Surrogate-model predictions

Formula; Functional; Remark; Work of separation [J/m²]
Pt(110) deposited on hexagonal YSi2(10-11); ML-predicted r²SCAN+rVV10; -; 4.47
Ta2Si(101) deposited on Mg(10-11); ML-predicted r²SCAN+rVV10; -; 2.37
KZnF3(100) deposited on MoSe2(0001); ML-predicted r²SCAN+rVV10; -; 0.44
YbHg(100) deposited on Lu2WO6(001); ML-predicted r²SCAN+rVV10; this method failed a lab check: work of separation; 1.92
F-43m NiMnSb(110) on F-43m BeS(110); ML-predicted r²SCAN+rVV10; this method failed a lab check: work of separation; 0.72
Pm-3m LaSn3(110) on Pm-3m CsPbCl3(110); ML-predicted r²SCAN+rVV10; this method failed a lab check: work of separation; 0.68
Ti2O(0001) deposited on hexagonal Co(0001); ML-predicted r²SCAN+rVV10; -; 5.46
Cmce P(010) on I-4 BAsO4(100); ML-predicted r²SCAN+rVV10; -; 0.25
Ti3Se4(10-10) deposited on CrB(010); ML-predicted r²SCAN+rVV10; -; 2.39
α-W(100) deposited on Ti3SiC2(0001); ML-predicted r²SCAN+rVV10; -; 5.75
P-62m Pt2Ge(11-21) on P63/mmc AlTi4N3(0001); ML-predicted r²SCAN+rVV10; -; 5.04
CoAl(100) deposited on TiB2(10-12); ML-predicted r²SCAN+rVV10; -; 5.81
YB2(10-11) deposited on AgInO2(01-12); ML-predicted r²SCAN+rVV10; this method failed a lab check: work of separation; 2.82
Im-3m Nb(111) on Pnnm CrB4(001); ML-predicted r²SCAN+rVV10; -; 4.45
P6/mmm YB2(11-20) on P-4m2 AlInP2(112) [zincblende (110)]; ML-predicted r²SCAN+rVV10; this method failed a lab check: work of separation; 2.28
Co2FeGa(100) deposited on InP(100); ML-predicted r²SCAN+rVV10; this method failed a lab check: work of separation; 3.12